At the ML-r²SCAN+rVV10 level, Cu(001)/thortveitite-structured Y2Si2O7(110) (remark: this method failed a lab check) shows a work of separation of 0.96 J/m². According to ML-r²SCAN+rVV10, Sb(0001) on La2SiO5(−101) (X1 oxyorthosilicate structure) (remark: this method failed a lab check) has a work of separation of 0.35 J/m². At the ML-r²SCAN+rVV10 level, W(110)/B-terminated rhombohedral MoB2-structured MoB2(0001) (remark: this method failed a lab check) shows a work of separation of 5.40 J/m². According to ML-r²SCAN+rVV10, Sb(0001)/Hf-terminated orthorhombic perovskite-structured SrHfO3(101) (remark: this method failed a lab check) has a work of separation of 0.44 J/m². At the ML-r²SCAN+rVV10 level, Ag(111)/M′-fergusonite-structured YTaO4(010) (remark: this method failed a lab check) shows a work of separation of 0.52 J/m². At the ML-r²SCAN+rVV10 level, TiAl(101) on CaWO4(001) (scheelite structure) (remark: this method failed a lab check) shows a work of separation of 1.38 J/m². According to ML-r²SCAN+rVV10, Cr(110)/Co-terminated FeSi-structured CoSi(111) (remark: this method failed a lab check) has a work of separation of 4.06 J/m². According to ML-r²SCAN+rVV10, K(110) on NiSi2(110) (fluorite structure) (remark: this method failed a lab check) has a work of separation of 1.21 J/m². According to ML-r²SCAN+rVV10, Pb(001)/rhenium trioxide-structured ReO3(110) (remark: this method failed a lab check) has a work of separation of 0.62 J/m². At the ML-r²SCAN+rVV10 level, Ti(0001)/shcherbinaite-structured V2O5(001) (remark: this method failed a lab check) shows a work of separation of 4.87 J/m². At the ML-r²SCAN+rVV10 level, Na(110)/Ga2O3(0001) (corundum type) (remark: this method failed a lab check) shows a work of separation of 1.50 J/m². At the ML-r²SCAN+rVV10 level, TiAl(101)/B-terminated CuAl2-structured Mo2B(001) (remark: this method failed a lab check) shows a work of separation of 4.39 J/m². At the ML-r²SCAN+rVV10 level, Pt3Sn(111)/ilmenite-structured ZnTiO3(0001) (remark: this method failed a lab check) shows a work of separation of 1.19 J/m². According to ML-r²SCAN+rVV10, Pb(111)/Hf-terminated aluminium diboride-structured HfB2(0001) (remark: this method failed a lab check) has a work of separation of 2.65 J/m². According to ML-r²SCAN+rVV10, V(110)/C40-structured TaSi2(10−11) (remark: this method failed a lab check) has a work of separation of 4.49 J/m². At the ML-r²SCAN+rVV10 level, Rh(001)/lithiophosphate-structured Li3PO4(110) (remark: this method failed a lab check) shows a work of separation of 0.72 J/m².